# Neural-network predictions

| formula | space group | system | method | remark | result |
|---|---|---|---|---|---|
| Rb₂S₃Si | No. 12 | - | ML-r2SCAN+rVV10 | - | mean electron effective mass 1.10 m_e |
| B₂BiCdHfTi | No. 139 | - | ML-r2SCAN | - | phonon-limited resistivity at 300 K 20.0 μΩ cm |
| BaCa₄Cs₃In₃O₁₃Ti | No. 14 | - | ML-r2SCAN | - | formation energy -2.47 eV/atom |
| a-SiO₂/a-HfO₂ heterostructure with a ternary oxide interlayer of 75 cation% Ca and 25 cation% Gd | - | - | ML-r2SCAN | a learned potential made the glass; this method failed a lab check; the HfO2 is largely crystalline | threshold shift -0.781 V |
| CaCuMo₄O₁₆Y₂ | No. 1 | - | ML-r2SCAN+U | - | shear modulus 40.8 GPa |
| GePtSe | No. 198 | (110) surface, from the bulk band edges | ML-HSE06 | - | ionization energy 5.50 eV |
| Al₆BLa₁₇O₃₆ | No. 1 | - | ML-r2SCAN | - | estimated band gap 4.47 eV |
| largely disordered Al₃Ir deposited on amorphous Al₂O₃, with 4.5 interfacial O atoms per nm² | - | - | ML-r2SCAN | a learned potential made the glass | unrelaxed work of separation 2.92 J/m² |
| 1L-SnSe/CuZn (110) | - | - | ML-r2SCAN+rVV10 | - | unrelaxed work of separation 0.96 J/m² |
| InLaO₆Te | No. 149 | - | ML-r2SCAN | - | static dielectric constant 13.7 |
| Ti9Nb2V3Pt6 | Fmm2 | (001) surface | ML-RPBE | - | surface energy 1.96 J/m2 |
| Si₀.₁₈₇₅Ge₀.₇₅Sn₀.₀₆₂₅/SiGe (96.875% Ge) interface grown on Si(110) | - | - | ML-HSE06 + SOC | this method failed a lab check | hole barrier from the first layer into the second -0.02 eV |
| ZnCdSe (31.25% Zn)/ZnS₀.₆₂₅Se₀.₀₆₂₅Te₀.₃₁₂₅ interface grown on InP(001) | - | - | ML-HSE06 + SOC | this method failed a lab check | electron barrier from the first layer into the second 0.65 eV |
| amorphous Hf₂Ga₂O₇/1L-WS₂ gate stack | - | - | ML-r2SCAN with hybrid band edges | a learned potential made the glass; this method failed a lab check | electron barrier 1.06 eV |
| Rh₂P on top of BeTe (001) | - | - | ML-r2SCAN | - | interface energy 1.08 J/m² |
| BiOY | No. 129 | - | ML-r2SCAN+rVV10 | - | shear modulus 31.9 GPa |